{"compound": "orthorhombic PaMn2O5", "space_group": "Imm2", "method": "ML-r2SCAN", "predicted band gap [eV]": 0.25}
{"compound": "BaCu3O2", "space_group": "Fmm2", "system": "at 300 K", "method": "ML-r2SCAN", "isotopically pure lattice thermal conductivity [W/(m K)]": 1.48}
{"compound": "junction between β-Al1.5In0.25Ga0.25O3 and β-Al0.5In0.25Ga1.25O3, coherently strained to (010)-oriented β-Ga2O3", "method": "an ML model of a dielectric-dependent hybrid with spin–orbit coupling", "remark": "this method failed a lab check", "hole barrier from the first layer into the second [eV]": -0.29}
{"compound": "rhombohedral MgBiO3(11-20) surface", "space_group": "R-3", "method": "ML-r2SCAN", "ionization potential [eV]": 5.87}
{"compound": "monoclinic VHfTe4O12", "space_group": "C2/m", "method": "ML-r2SCAN+U", "remark": "without LO-TO splitting", "top optical phonon [cm⁻¹]": 891}
{"compound": "monoclinic GaMgGeN3", "space_group": "Cc", "system": "Mg_i defect", "method": "ML-DD-RSH-CAM", "remark": "further charges may be stable", "transition level above valence band (0/-1) [eV]": 4.36}
{"compound": "fcc Al", "system": "indium dissolved at low concentration", "method": "ML-r2SCAN", "heat of solution from its element [eV]": 0.82}
{"compound": "Y (0001) coating on MgO (001) (rock salt type)", "method": "ML-r2SCAN+rVV10", "remark": "this method failed a lab check", "work of separation [J/m²]": 0.90}